# Machine-learning estimates for real and hypothetical materials

Q: What does ML-r²SCAN+rVV10 give for Ca9Sn2Te2S9 (P21) (at 300 K)?
A: The median phonon mean free path for heat conduction is 23 nm.

Task: estimate the ML-r²SCAN+rVV10 result for C14H26N2O10 (P1) (at 300 K).
Answer: median phonon mean free path for heat conduction 10 nm

Task: estimate the ML-r2SCAN result for Ga4Cr2O9 (P-3c1) (at 300 K).
Answer: median phonon mean free path for heat conduction 100 nm

Task: estimate the ML-r2SCAN result for Sc2TeO6 (P42/mnm) (at 300 K).
Answer: median phonon mean free path for heat conduction 61 nm

Q: What does ML-r2SCAN give for GdGaO3 (Pnma) (at 300 K)?
A: The median phonon mean free path for heat conduction is 53 nm.

Q: What does ML-r2SCAN give for K2SnO3 (Pnma, #62) (at 300 K)?
A: The median phonon mean free path for heat conduction is 3.3 nm.

Q: What does ML-r²SCAN+rVV10 give for KYCdSeS2 (R3m, #160) (at 300 K)?
A: The median phonon mean free path for heat conduction is 18 nm.

Task: estimate the ML-r2SCAN result for SrGe7P12 (R-3, #148) (at 300 K).
Answer: median phonon mean free path for heat conduction 3.3 nm

Task: estimate the ML-r²SCAN+rVV10 result for NaZnN (P63mc, #186) (at 300 K).
Answer: median phonon mean free path for heat conduction 20 nm

Task: estimate the ML-r2SCAN result for Ba2ScInO5 (Imma) (at 300 K).
Answer: median phonon mean free path for heat conduction 13 nm

Task: estimate the ML-r2SCAN result for Tl2SnO3 (Pnma, #62) (at 300 K).
Answer: median phonon mean free path for heat conduction 5 nm

Task: estimate the ML-r²SCAN+rVV10 result for Na19DyMn3ZnSe15 (P2/c) (at 300 K).
Answer: median phonon mean free path for heat conduction 20 nm